Learned estimates of DFT results for possibly hypothetical materials (not simulated directly).

Compound  Symmetry  Theory  Remark  Highest optical phonon frequency at Γ [cm-1]
In₂CaSe₄  Fd3̄m  ML-r²SCAN  without LO-TO splitting  238
Sn₂BaO₃  Pnn2  ML-r²SCAN  without LO-TO splitting  640
SrSi₂O₅  Cmmm  ML-r²SCAN  without LO-TO splitting  1002
W₃Cr₃Hf₂K₇N₁₅  P1̄  ML-r²SCAN  without LO-TO splitting  984
GdTlTe₂  R3̄m  ML-r2SCAN+rVV10  without LO-TO splitting  135
Sn₂BiBa₃O₉  P3̄m1  ML-r²SCAN  without LO-TO splitting  676
Ti₄Ga₂Hg₃O₁₄  C2  ML-r²SCAN  without LO-TO splitting  790
VNa₂O₂F  C2/m  ML-r2SCAN+U  without LO-TO splitting  608
Na₅LaBa₂S₆  C2/m  ML-r²SCAN  without LO-TO splitting  283
MgNiVF6  P42nm  ML-r2SCAN+U  without LO-TO splitting  548
Cd₃Sr₃Ba₂F₁₆  P4̄  ML-r²SCAN  without LO-TO splitting  398
TlHF2  I4/mcm  ML-r²SCAN  without LO-TO splitting  2123
IrZrYO₆  R32  ML-HSE06  without LO-TO splitting  750
C₁₅H₁₄N₂OS₂  P1̄  ML-r2SCAN+rVV10  without LO-TO splitting  3202
CdPbF₄  P4/mmm  ML-r²SCAN  without LO-TO splitting  344
SnBeAg₂Se₂S₂  Pbcm  ML-r2SCAN+rVV10  without LO-TO splitting  562